## Ba1 Rb1 S4 U1 in I4mm, Sr_Rb
ML-r²SCAN+rVV10 with HSE06 band edges results
remark: further charges may be stable
ε(0/-1) − E_v: 2.30 eV

## Mo2 N7 Sr5 in P-1, C_N
ML-r²SCAN with HSE06 band edges results
remark: further charges may be stable
ε(0/-1) − E_v: 0.94 eV

## O4 Pd1 Se1 in C2/c, N_O
ML-DD-RSH-CAM results
remark: further charges may be stable
ε(0/-1) − E_v: 3.53 eV

## CaFe2O4-type SrSc2O4, Mn_Sc
ML-r²SCAN with HSE06 band edges results
remark: further charges may be stable
ε(0/-1) − E_v: 3.07 eV

## Li3 O6 Sb1 Zn2 in C2/m, W_Sb
ML-HSE06 hybrid DFT results
remark: further charges may be stable
ε(0/-1) − E_v: 4.13 eV

## Be1 F6 Tl1 Y1 in P2_1/m, V_Y
ML-r²SCAN with HSE06 band edges results
remark: further charges may be stable
ε(0/-1) − E_v: 1.54 eV

## Cu2InAlS4 in I-4, Mg on Al's site
ML-r²SCAN with HSE06 band edges results
remark: further charges may be stable
ε(0/-1) − E_v: 0.17 eV

## Tl2CuVSe4 in C2, Cl on Se's site
ML-r²SCAN+rVV10 with HSE06 band edges results
remark: further charges may be stable
ε(0/-1) − E_v: 1.36 eV

## Bi2 O9 Si3 in P6_3/m, N_O
ML-r²SCAN with HSE06 band edges results
remark: further charges may be stable
ε(0/-1) − E_v: 1.94 eV

## Ag2Mo2O7 in P-1, Ag vacancy
ML-r²SCAN with HSE06 band edges results
remark: further charges may be stable
ε(0/-1) − E_v: 0.59 eV

## Ag1 S5 Sb3 in C2/m, Ag_Sb
ML-HSE06 hybrid DFT results
remark: further charges may be stable
ε(0/-1) − E_v: 0.00 eV

## Ba4 Cd1 Hf2 In1 Sb1 Te9 in Cmc2_1, Te_Sb
ML-HSE06 hybrid DFT results
remark: further charges may be stable
ε(0/-1) − E_v: 0.90 eV

## Ge1 N2 Zn1 in Pna2_1, Pt_Ge
ML-r²SCAN with HSE06 band edges results
remark: further charges may be stable
ε(0/-1) − E_v: 2.27 eV

## Fe1 Ru1 Si1 Ti1 in F-43m, Al_Si
ML-HSE06 hybrid DFT results
remark: further charges may be stable
ε(0/-1) − E_v: 0.00 eV

## Bi1 Li1 Pd1 Se3 in P2_12_12_1, Sn_Bi
ML-r²SCAN with HSE06 band edges results
remark: further charges may be stable
ε(0/-1) − E_v: 0.53 eV

## AcBiS3 in P21/m, Bi on S's site
ML-HSE06 hybrid DFT results
remark: further charges may be stable
ε(0/-1) − E_v: 0.99 eV

## La1 O4 P1 in I4_1/acd, Mg_La
ML-HSE06 hybrid DFT results
remark: further charges may be stable
ε(0/-1) − E_v: 0.69 eV

## In2 S4 Zn1 in P-42m, V_S
ML-DD-RSH-CAM results
remark: further charges may be stable
ε(0/-1) − E_v: 2.98 eV

## Ba2 Ge1 O4 in P2_1/c, K_Ba
ML-DD-RSH-CAM results
remark: further charges may be stable
ε(0/-1) − E_v: 2.20 eV

## Y5ScN6 (yttrium scandium nitride) in C2/m, No. 12, manganese incorporated on the yttrium sublattice
ML-r²SCAN with HSE06 band edges results
remark: further charges may be stable
ε(0/-1) − E_v: 0.86 eV

## P1 Rb1 Se3 in Cmcm, V_Se
ML-r²SCAN with HSE06 band edges results
remark: further charges may be stable
ε(0/-1) − E_v: 1.77 eV

## Ba2TaN3 in Cmce, interstitial N
ML-DD-RSH-CAM results
remark: further charges may be stable
ε(0/-1) − E_v: 2.29 eV

## O9 Sc4 Zn3 in R-3m, Zn_Sc
ML-HSE06 hybrid DFT results
remark: further charges may be stable
ε(0/-1) − E_v: 0.52 eV

## BaO in Fm-3m, Co on Ba's site
ML-HSE06 hybrid DFT results
remark: further charges may be stable
ε(0/-1) − E_v: 2.44 eV